Properties predicted by machine learning for known or invented materials (not calculations)

Formula, Symmetry, Method, Result
In7GaAs8, F-43m, ML-r2SCAN+rVV10, average linear thermal expansion coefficient at 300 K 5.3 10⁻⁶/K
TiNiSbP, P4/mmm, "ML-r2SCAN, quasi-harmonic to first order", mean linear thermal expansion coefficient at 300 K from r2SCAN 13.7 10⁻⁶/K